Surrogate-model predictions

monoclinic hafnium(IV) oxide in P2₁/c, monoclinic, migration of the nitrogen interstitial, charge state +1
functional: surrogate r2SCAN
migration barrier: 2.25 eV

zincblende gallium monophosphide in F-43m, cubic, sodium–silicon defect pair (Na_Ga–Si_P)
functional: surrogate HSE06
pair binding energy (Na_Ga⁰ + Si_P⁻ + 2 h⁺ ⇌ (Na_Ga–Si_P)⁺, positive = bound): 0.98 eV

zincite (zinc monoxide), germanium–sulfur defect pair (Ge_Zn–S_O)
functional: estimated HSE06
pair binding energy (Ge_Zn²⁺ + S_O⁰ ⇌ (Ge_Zn–S_O)²⁺, positive = bound): -0.06 eV

2H-aluminium nitride, calcium–nitrogen defect pair (Ca_Al–Nᵢ)
functional: ML-HSE06
remark: shallow levels aren't counted
transition level ε(-/2-) measured from the VBM: 3.42 eV